# Output of a DFT surrogate

When LiAlIn₂Bi₂Se₃S₅ (space group P-1, no. 2) is calculated with ML-r2SCAN+rVV10, the cohesive energy is 3.61 eV per atom.
We ran ML-r2SCAN+rVV10 on La₂Ge₃Bi₃ (space group Pmmm, no. 47) and found that its universal anisotropy index A^U is 1.47.